Estimated by a model fitted to DFT

Crystal; Theory; Remark; Result
Pm-3m Ca3SnO(110) on Pnna BiNbO4(110); ML-r²SCAN+rVV10; -; work of interfacial separation 1.4 J m-2
tetragonal lanthanum copper oxyselenide (102) with a cubic V3Sb(110) overlayer; ML-r²SCAN+rVV10; this method failed a lab check: work of separation; work of interfacial separation 2.7 J m-2
orthorhombic germanium selenide (100) with an orthorhombic nickel monoboride (010) overlayer; ML-r²SCAN+rVV10; this method failed a lab check: work of separation; work of interfacial separation 1.2 J m-2
P63/mmc Pt2B(0001) on Pm-3m LaAlO3(110); ML-r²SCAN+rVV10; this method failed a lab check: work of separation; work of interfacial separation 1.4 J m-2
palladium(111) bonded to barium oxide (110); ML-r²SCAN+rVV10; this method failed a lab check: a work of adhesion's change between two substrates; work of separation (WoS) 1.4 J m-2
tetragonal pentamolybdenum trisilicide (101) with a cubic tantalum(110) overlayer; ML-r²SCAN+rVV10; -; work of interfacial separation 4.8 J m-2
cobalt(0001) bonded to osmium dioxide (101); ML-r²SCAN+rVV10; this method has passed no lab check, and failed one on pairs that react; work of separation (WoS) 3 J m-2
Fd-3m ZnCr2O4(111) on P63/mmc K3Sb(0001); ML-r²SCAN+rVV10; -; work of interfacial separation 1.4 J m-2
I4/mcm Co2B(101) on Cmcm BaPd(010); ML-r²SCAN+rVV10; -; work of interfacial separation 1.9 J m-2
orthorhombic barium metaniobate (001) with a tetragonal krypton difluoride (101) overlayer; ML-r²SCAN+rVV10; -; work of interfacial separation 0.8 J m-2
cubic thorium(100) with an orthorhombic ditungsten carbide (101) overlayer; ML-r²SCAN+rVV10; -; work of interfacial separation 3.9 J m-2
hexagonal BaAg5(0001) with a cubic YAg(111) overlayer; ML-r²SCAN+rVV10; -; work of interfacial separation 2.2 J m-2